Q: What does ML-DFT-r2SCAN give for the (31-1) surface of Ta2Zr2N3 (C2/m)?
A: The adsorption energy of H by r2SCAN is -0.77 eV.